# Predictions of a model fitted to DFT for possibly hypothetical materials (not simulated directly)

[ML-r²SCAN and HSE06] SrAgSeF (P4/nmm): ion-clamped dielectric constant = 4.9
[ML-DFT-r2SCAN] CuSrSeF (P4/nmm): ion-clamped dielectric constant = 5.3
[ML-DFT-HSE06] In₃LaSe₆ (P2₁/m): ion-clamped dielectric constant = 9
[ML-DFT-HSE06] AlZn₂F₇ (Pnma): ion-clamped dielectric constant = 2.1
[ML-DFT-HSE06] HfLa₂CaO₆ (P2₁/c): ion-clamped dielectric constant = 4.0
[ML-PBEsol+U] GdYO3 (Pnma): ion-clamped dielectric constant = 4.5
[ML-r²SCAN and r²SCAN+rVV10] CsBr (Pm3̄m): ion-clamped dielectric constant = 3.0
[ML-r²SCAN+U] WSn₂O₇ (I4̄3d): ion-clamped dielectric constant = 3.5
[ML-DFT-r2SCAN] SnZr₃O₈ (P4̄3m): ion-clamped dielectric constant = 5.0
[ML-r²SCAN and r²SCAN+rVV10] Co₃Sc₂La₄S₁₂ (Fd3̄m): ion-clamped dielectric constant = 7.9
[ML-DFT-r2SCAN] Ni₂GeO₄ (R3̄): ion-clamped dielectric constant = 4.3
[ML-DFT-r2SCAN] SnH₂ (Pbcn): r2SCAN-calculated ε_inf = 6.5
[ML-DFT-r2SCAN] SnCs₅As₃ (P2₁/c): r2SCAN-calculated ε_inf = 6.4
[ML-DFT-HSE06] Bi₂SiO₅ (C2/c): ion-clamped dielectric constant = 4.3
[ML-DFT-r2SCAN] Cu₂Ga₃AlLi₂Te₈ (I4̄): r2SCAN-calculated ε_inf = 8
[ML-r²SCANh] CdMgGe₂P₄ (I4̄): ion-clamped dielectric constant = 9